TiTl₂I₂Cl₄ (C2/m) was studied in ML-r2SCAN+rVV10, where its estimated band gap including spin-orbit coupling equals 1.32 eV.